Estimated by a model fitted to DFT

surrogate r2SCAN+rVV10 run on tetragonal La2BiO2(103) covered by cubic FeRh(110) finished: interfacial work of separation = 1.85 J/m^2
surrogate r2SCAN+rVV10 run on Pm-3n V3Si(100) on P3221 SiO2(01-11) (remark: this method failed a lab check: work of separation) finished: interfacial work of separation = 2.35 J/m^2
surrogate r2SCAN+rVV10 run on orthorhombic Ru4Si3(010) covered by hexagonal MoC(11-20) finished: interfacial work of separation = 3.92 J/m^2
surrogate r2SCAN+rVV10 run on rhombohedral CaSnO3(01-12) covered by tetragonal Sn(100) (remark: this method failed a lab check: work of separation) finished: interfacial work of separation = 0.92 J/m^2
surrogate r2SCAN+rVV10 run on rhombohedral CdCl2(0001) covered by trigonal NiTe2(0001) (remark: this method failed a lab check: work of separation) finished: interfacial work of separation = 0.27 J/m^2
surrogate r2SCAN+rVV10 run on Fm-3m Pt(100) on Ibam V6Si5(010) finished: interfacial work of separation = 5.44 J/m^2
surrogate r2SCAN+rVV10 run on Im-3m Mo(111) on Pm-3m ScPd3(111) finished: interfacial work of separation = 3.5 J/m^2
surrogate r2SCAN+rVV10 run on cubic NbN(100) covered by cubic HfMo2(111) finished: interfacial work of separation = 3.51 J/m^2
surrogate r2SCAN+rVV10 run on W(110)/C40-type TaSi2(0001) interface (remark: this method has passed no lab check, and failed one on pairs that react) finished: interfacial work of separation = 5.1 J/m^2
surrogate r2SCAN+rVV10 run on cubic ZnS(110) covered by cubic PbTiO3(110) finished: interfacial work of separation = 1.33 J/m^2
surrogate r2SCAN+rVV10 run on La(001) on La-ended La2SiO5(010) (X1 oxyorthosilicate structure) (remark: this method failed a lab check: a work of adhesion's change between two substrates) finished: interfacial work of separation = 1.31 J/m^2
surrogate r2SCAN+rVV10 run on monoclinic YTaO4(010) covered by hexagonal Mg(0001) (remark: this method failed a lab check: work of separation) finished: interfacial work of separation = 0.63 J/m^2